ML-r2SCAN+rVV10 with HSE06 band edges predicts that Zn(0001)/SrO(001) (rock salt type) has a Schottky barrier to the conduction band of 2.18 eV.
ML-r2SCAN+rVV10 with HSE06 band edges predicts that RuAl(110) on MgAl2O4(001) (spinel structure) has a Schottky barrier to the conduction band of 3.25 eV.
ML-r2SCAN+rVV10 with HSE06 band edges gives Ir(111)/Sr-ended SrHfO3(101) (orthorhombic perovskite type) a Schottky barrier to the conduction band of 3.07 eV.
ML-r2SCAN+rVV10 with HSE06 band edges predicts that Al(001) on YTaO4(010) (M′-fergusonite structure) has a Schottky barrier to the conduction band of 0.72 eV.